Crystal, Space group, Theory, Width of the photon-energy range with hyperbolic dispersion [eV]
MgCoZn, P4₁22, ML-r²SCAN, 0.000
ScHfMnS, P4mm, ML-r²SCAN, 0.000
LiZrTaN, P4mm, ML-r²SCAN, 0.001
La₃Al₇Si₄, C2/m, ML-r²SCAN, 0.000
Ca₂NiPd₃Sn₄, P4̄m2, ML-r²SCAN, 0.000
CaLaY₂S₄, P2/m, ML-r²SCAN, 0.000
La₃Co₂In₇, Cmmm, ML-r²SCAN, 0.000
Mg₈IrPt₂, Immm, ML-r²SCAN, 0.000
Hf₂Ta₃Si, P6₃/mmc, ML-r²SCAN, 0.000
InCaY2, R3m, ML-r²SCAN, 0.000
NiAmAtO6, P312, ML-r²SCAN+U, 0.000
Ag₄AlGe, P4/mmm, ML-r²SCAN, 0.000